{"formula": "LiMg3B8C8", "sg": "P2", "case": "(011) surface", "xc": "ML-r2SCAN meta-GGA", "surface energy γ [J/m2]": 1.7}
{"formula": "BaxSr1−xHfO3 (x = 0.5)/BaZrO3, strained to La0.5Bi0.5In0.5Y0.5O3 (001)", "xc": "an ML model of a dielectric-dependent hybrid + SOC", "remark": "this method failed a lab check", "valence band lineup (Ba0.5Sr0.5HfO3 measured from BaZrO3) [eV]": -0.1}